Estimates for ideal, clean interfaces

beryllium carbide (111) with a tungsten disilicide (101) overlayer | ML-predicted r²SCAN+rVV10 (remark: this method failed a lab check: work of separation) | work of interfacial separation: 1.22 J/m^2
Si-ended pentatungsten trisilicide (110) (W5Si3 type)–lithium(110) interface | ML-predicted r²SCAN+rVV10 (remark: this method has passed no lab check, and failed one on pairs that react) | work of separation (WoS): 2.14 J/m^2
aluminum(100) with a nickel monoboride (010) overlayer | ML-predicted r²SCAN+rVV10 | work of interfacial separation: 3.05 J/m^2
bismuth(011̄2) with a palladium diantimonide (100) overlayer | ML-predicted r²SCAN+rVV10 | work of interfacial separation: 0.97 J/m^2
nickel titanate (0001) with a silica(101) [P4₁2₁2] overlayer | ML-predicted r²SCAN+rVV10 | work of interfacial separation: 1.31 J/m^2
Ta₆S(101̄) with a β-W(110) overlayer | ML-predicted r²SCAN+rVV10 | work of interfacial separation: 5.79 J/m^2
barium telluride (100) with a platinum ditelluride (0001) overlayer | ML-predicted r²SCAN+rVV10 (remark: this method failed a lab check: work of separation) | work of interfacial separation: 0.42 J/m^2
rubidium chloride (110) with a Zr₅Si₃(101̄0) overlayer | ML-predicted r²SCAN+rVV10 (remark: this method failed a lab check: work of separation) | work of interfacial separation: 0.73 J/m^2